Wherever a method is named below, the value is a machine-learned estimate of what it would give, not a calculation or measurement. Some random noise has been added.

For a system consisting of the (Ti_La–Ru_La) defect complex in rhombohedral lanthanum aluminate (R3̄c, #167), the estimated hybrid DFT (HSE06) association energy (neutral defects, > 0 is attractive) is 1.33 eV.
This section concerns Li on Sn's site next to Ti on Sn's site in rutile SnO2 (P42/mnm), whose binding energy of the complex for neutral pair from neutral constituents (energy released on pairing) in estimated hybrid DFT (HSE06) is 0.86 eV.
In the case of W (110) on X1 oxyorthosilicate-type La<sub>2</sub>SiO<sub>5</sub> (-101) with a sheet density of 4.1e14 Ti atoms per cm² where the two meet (remark: this method failed a lab check: a work of adhesion's change between two substrates), the film-substrate work of separation (including relaxation, with the impurity remaining on the surface where it is more stable) from estimated r2SCAN+rVV10 is about 1.8 J m⁻².
Estimated DFT (r2SCAN) puts the work of separation for Al<sub>3</sub>Sc (111) deposited over 0.94 ML of O on Sn-ended 211 MAX-type Zr<sub>2</sub>SnC (0001) (remark: not checked against measurements) at about 0.57 J m⁻².
Turning to a pair made of the O interstitial and Se-site Si (O_i–Si_Se) in cubic zinc(II) selenide, the estimated hybrid DFT (HSE06) binding energy of the complex (positive = bound) for neutral pair from neutral constituents amounts to 3.5 eV.
The segregation energy for the a-Y<sub>0.8</sub>Ta<sub>0.2</sub>O<sub>1.7</sub>/SiGe<sub>3</sub> (001) heterointerface hosting In substituting for Si (remark: an idealized interface; a learned potential made the glass), according to estimated DFT (r2SCAN), is about -0.4 eV.
The binding energy of the complex (isolated defects minus complex) for neutral defects for the complex formed by substitutional Na and substitutional Ti ($\mathrm{Na_{Ge}}$–$\mathrm{Ti_{Ge}}$) in Ge (germanium), according to estimated hybrid DFT (HSE06), is 2.2 eV.
The value we adopt for the estimated DFT (r2SCAN) work of separation after relaxation of an interface holding F at an areal density of 6.7 nm^-2 between Bi (0001) and calcium hexaboride-type LaB<sub>6</sub> (111) (remark: not checked against measurements) is 0.3 J m⁻².
When the (Se(O)–Ag(i)) defect complex in ZnGaInO4 (P2/m, ordered alloy) is treated with estimated hybrid DFT (HSE06), the binding energy (positive if they attract) (between neutral defects) is 0.29 eV.
Estimated hybrid DFT (HSE06) predicts the overall cluster binding energy (all species neutral, positive when more stable than the fully separated parts) for a vacancy with three Be and one Sn on neighbouring lattice sites in diamond-cubic Ge (Fd-3m) to be about 2.1 eV.
